1. ScInO$_3$ [R$\bar{3}$], N$_\text{O}$: ML-r²SCAN with HSE06 band edges (remark: further charges may be stable) (0/-) thermodynamic transition level above the valence band edge 2.32 eV
2. Co8DyTb7B8 [C2, #5]: ML-r²SCAN formation enthalpy -0.40 eV/atom